Throughout this document, values are a machine-learned model's estimates of what the named functional would produce, not calculations or measurements. Some random noise has been added.

Surrogate r2SCAN+rVV10 | the Os(0001)/B-terminated aluminium diboride-type NbB2(0001) boundary decorated with a sheet density of 6.9e14 Cl atoms per cm² (remark: this method has passed no lab check, and failed one on pairs that react) | relaxed interfacial work of separation | about 0.52 J/m^2
The surrogate r2SCAN+rVV10 functional places the relaxed work of separation for N-terminated TaN(11-21) (ε-TaN type) covered first with C at a coverage of 0.35 ML and then with W(110) (remark: this method has passed no lab check, and failed one on pairs that react) at 3.4 J/m^2.
The value we adopt for the surrogate DFT (r2SCAN) interfacial segregation energy of a single Ag interstitial at the Ge(100) face beneath a layer of Ni3Si (remark: an idealized interface) is about -2.0 eV.
With exchange and correlation described by surrogate DFT (r2SCAN), the impurity-modified work of separation for Nb(110)/fluorite-type BaF2(110) with 3.7e14 S atoms per square centimetre between film and substrate (remark: not checked against measurements) is about 0.2 J/m^2.
The interfacial work of separation for the Cu(001)/fluorite-type CaF2(111) interface after the addition of a sheet density of 1.3e15 Mg atoms per cm² (remark: this method failed a lab check: a work of adhesion's change between two substrates), according to surrogate r2SCAN+rVV10, is 0.55 J/m^2.
